Estimates, from a fitted model

Key facts about Eu₃AlSb₃
• ML-estimated lattice thermal conductivity: 1.1 W/(m K)